Predictions of a model fitted to DFT.

According to ML-r2SCAN+rVV10, HfGaBi2 [P4/mmm, #123] has an optical reflectivity R at 633 nm of 64.6 %.

At the ML-r²SCAN level, Ca4SrTa3N8 [R-3m, #166] shows an optical reflectivity R at 633 nm of 20.0 %.

At the ML-r²SCAN level, Pd5SnTe2 [I4/mmm, #139] shows an optical reflectivity R at 633 nm of 63.4 %.

According to ML-r²SCAN, SrRh2Zn2 [I4/mmm, #139] has an optical reflectivity R at 633 nm of 56.7 %.

At the ML-r²SCAN level, BaCo3Si2 [P6_3/mmc, #194] shows an optical reflectivity R at 633 nm of 52.0 %.

At the ML-r²SCAN level, IrPd2Cu9 [P4/mmm, #123] shows an optical reflectivity R at 633 nm of 64.3 %.

At the ML-r²SCAN level, Ti3Cr2Ga3 [P-62m, #189] shows an optical reflectivity R at 633 nm of 55.9 %.

At the ML-r²SCAN level, Ba2LaMg2ZnAs12 [P-42m, #111] shows an optical reflectivity R at 633 nm of 32.3 %.

At the ML-r²SCAN level, BaHf3Al5Ni3Pt5 [I-4m2, #119] shows an optical reflectivity R at 633 nm of 52.7 %.

At the ML-r²SCAN level, YVGa4 [P-62m, #189] shows an optical reflectivity R at 633 nm of 55.3 %.

According to ML-r²SCAN, Sc4RhZn2Y [R-3m, #166] has an optical reflectivity R at 633 nm of 51.4 %.

According to ML-r²SCAN, Sc2Sb9As4Se3 [P4mm, #99] has an optical reflectivity R at 633 nm of 62.8 %.

At the ML-r2SCAN+rVV10 level, Ba2CaIr [Immm] shows an optical reflectivity R at 633 nm of 41.9 %.

According to ML-r²SCAN, IrNi [Pm-3m, #221] has an optical reflectivity R at 633 nm of 78.0 %.

At the ML-r²SCAN level, Zr2FeAl9 [C2, #5] shows an optical reflectivity R at 633 nm of 55.8 %.

According to ML-r²SCAN, SmZnIn [P6_3/mmc, #194] has an optical reflectivity R at 633 nm of 47.5 %.

At the ML-r²SCAN level, Sr6Ti5InNi12Sn10 [Immm] shows an optical reflectivity R at 633 nm of 51.1 %.

According to ML-r²SCAN, SrY4Zr2ScP8 [R3m, #160] has an optical reflectivity R at 633 nm of 38.3 %.

According to ML-r²SCAN, Sr2NbAu2Al [Ibam, #72] has an optical reflectivity R at 633 nm of 51.3 %.

At the ML-r²SCAN level, Ca2Bi3As10Pd5 [P-3m1, #164] shows an optical reflectivity R at 633 nm of 51.4 %.

At the ML-r²SCAN level, FeIr4ZnAl2 [P4/mmm, #123] shows an optical reflectivity R at 633 nm of 50.1 %.

According to ML-r²SCAN, ScZrGa4 [Immm] has an optical reflectivity R at 633 nm of 51.9 %.

According to ML-r²SCAN, NiCu6Sc5 [Fddd, #70] has an optical reflectivity R at 633 nm of 49.9 %.

At the ML-r²SCAN level, LaGd3SnSb2Pt7 [I4/mmm, #139] shows an optical reflectivity R at 633 nm of 53.8 %.